Surrogate-model predictions

compound; theory; remark; result
TiRe(100)/IrSi(010) interface; estimated r2SCAN+rVV10; -; work of separation per unit area 4.5 J/m2
P-6m2 MoC(11-20) on F-43m AlP(111)A; estimated r2SCAN+rVV10; this method failed a lab check: work of separation; work of separation per unit area 2.2 J/m2
Cr3C2(101)/BaMgF4(010) interface; estimated r2SCAN+rVV10; this method failed a lab check: work of separation; work of separation per unit area 0.8 J/m2
CaMg2Sb2(0001)/PbI2(0001) interface; estimated r2SCAN+rVV10; -; work of separation per unit area 0.3 J/m2
Ni(110)/BaMoO4(101) interface; estimated r2SCAN+rVV10; this method failed a lab check: work of separation; work of separation per unit area 0.9 J/m2
SrBi2O4(100)/BP(100) interface; estimated r2SCAN+rVV10; -; work of separation per unit area 0.9 J/m2
Ag(001) on SnO2-ended BaSnO3(001) (cubic perovskite structure); estimated r2SCAN+rVV10; this method failed a lab check: a work of adhesion's change between two substrates; interface separation energy 1.3 J/m2
GaAs(110)/Rb2PtCl6(110) interface; estimated r2SCAN+rVV10; -; work of separation per unit area 0.3 J/m2
Cmce Ba5Sb4(100) on R-3m Ba2PCl(10-14); estimated r2SCAN+rVV10; -; work of separation per unit area 0.6 J/m2
Pt(001)/tugarinovite-structured WO2(111) stack; estimated r2SCAN+rVV10; this method has passed no lab check, and failed one on pairs that react; interface separation energy 2.2 J/m2
Zr5Ge3(10-10)/Ti2AlC(0001) interface; estimated r2SCAN+rVV10; -; work of separation per unit area 4 J/m2
Co2FeAl(110)/Hf(0001) interface; estimated r2SCAN+rVV10; -; work of separation per unit area 4.4 J/m2
HfB2(11-20)/Ca2SnO4(010) interface; estimated r2SCAN+rVV10; this method failed a lab check: work of separation; work of separation per unit area 3.2 J/m2
fcc Co(100)/CaPtO3(110) interface; estimated r2SCAN+rVV10; this method failed a lab check: work of separation; work of separation per unit area 3.6 J/m2
Pm-3m HoRh(111) on Cmcm Sr3Sn2O7(100); estimated r2SCAN+rVV10; this method failed a lab check: work of separation; work of separation per unit area 1.6 J/m2
Pt(001)/B-type pentoxide-structured Ta2O5(100) stack; estimated r2SCAN+rVV10; this method failed a lab check: a work of adhesion's change between two substrates; interface separation energy 1.2 J/m2